# Output of a DFT surrogate for materials that may not exist (not simulated directly)

When BaSrAl (Cmcm, no. 63) is calculated with ML-DFT (r2SCAN), the cohesive energy with SOC is 2.66 eV atom⁻¹. When Ti2Os2Ge (Cmmm, no. 65) is calculated with ML-DFT (r2SCAN), the cohesive energy with SOC is 6.15 eV atom⁻¹. We ran ML-DFT (r2SCAN) on Ta2ZrFe2Pd2As4 (Pm, no. 6) and found that its cohesive energy with SOC is 5.03 eV atom⁻¹. We ran ML-r2SCAN+rVV10 on RbLiPbCl6 (P-1, no. 2) and found that its cohesive energy with SOC is 2.83 eV atom⁻¹. When C11H15N3O5 (P-1, no. 2) is calculated with ML-r2SCAN+rVV10, the cohesive energy with SOC is 4.71 eV atom⁻¹. When La2ScCu9Ni6 (P-4m2, no. 115) is calculated with ML-DFT (r2SCAN), the cohesive energy with SOC is 4.27 eV atom⁻¹. When RhSiSbO6 (P-31c, no. 163) is calculated with ML-DFT (r2SCAN), the cohesive energy with SOC is 5.01 eV atom⁻¹. When IScCdCl6 (R-3m, no. 166) is calculated with ML-r2SCAN+rVV10, the cohesive energy with SOC is 3.12 eV atom⁻¹. When ZnIn3Cu2Pt4Au (R3m) is calculated with ML-DFT (r2SCAN), the cohesive energy with SOC is 3.98 eV atom⁻¹. We ran ML-DFT (r2SCAN) on TiCa4Sn6 (I-42m, no. 121) and found that its cohesive energy with SOC is 3.36 eV atom⁻¹. When CaTiB4 (P6/mmm, no. 191) is calculated with ML-DFT (r2SCAN), the cohesive energy with SOC is 5.98 eV atom⁻¹. When AgAlTeS (I212121, no. 24) is calculated with ML-r2SCAN+rVV10, the cohesive energy with SOC is 3.66 eV atom⁻¹.